Machine-learning estimates, not calculations

Formula	Case	Method	Result
4H-SiC	vanadium interstitial paired with the Fe interstitial	ML-HSE06 hybrid DFT	association energy (Fermi energy at the valence band edge, positive if bound) -1.17 eV
α-Al2O3	C_Al-Nb_Al complex	ML-predicted HSE06	energy lowering upon pairing, C_Al(-2) + Nb_Al(0) → C_Al–Nb_Al(-2) 2.6 eV